Estimates, from a fitted model

# ML-estimated band gap [eV]; ML-estimated formation enthalpy [eV/atom]; ML-estimated hardness [gigapascals]; ML-estimated average volume per atom [Å³]
B2Se0.08O2.92 is 5.25 -2.60 9.3 9.94
BaLiAl0.05B0.95O3 is 6.09 -2.94 4.81 12.50
Tl4SnSe3 is 0.35 -0.37 0.95 28.8
K2SiAs2 is 1.57 -0.54 2.05 29.4
HfSe1.75S0.25 is 1.18 -1.51 2.07 24.6
Cs2SnP2O6 is 4.23 -2.28 3.08 19.38
K2Al2SSe2Cl20 is 3.09 -1.08 0.93 28.2
CsLuSe2 is 3.13 -1.93 1.70 31.0
CeBr3O9 is 3.70 -0.68 2.44 15.47
NaSr2Al(CN2)4 is 4.29 -0.69 4.83 14.04
CuIn0.73Al0.27Te2 is 1.23 -0.37 2.04 28.9
Y2Tl2Sb2Se7 is 1.08 -0.98 1.01 28.1
Re0.73Cu1.27Se2.5 is 0.97 -0.28 2.41 21.7
MgCa4Se5 is 3.75 -2.12 2.40 25.1
PbSn6Te10 is 0.26 -0.27 0.94 31.8
SmPdSb (#216) is 0.21 -1.21 4.32 23.6
Ge(SnO2)2 is 2.59 -1.66 3.69 16.19
NaNb0.6Ta0.4O3 is 3.53 -2.78 6.5 11.98
Li2Zr2NiO6 is 3.39 -2.87 8.8 10.63
antimony monophosphide is 0.82 -0.04 2.39 23.9
Na0.12Zn0.88Ge1.5Ga0.5N3 is 3.14 -0.44 15.5 11.77
ZnW0.7Mo0.3O4 (#13) is 3.30 -2.07 6.8 11.13
K2CuTa2O7 is 2.54 -2.58 7.7 13.79
Ba0.5Sr0.5La2Sc2O7 is 5.29 -3.77 8.0 14.23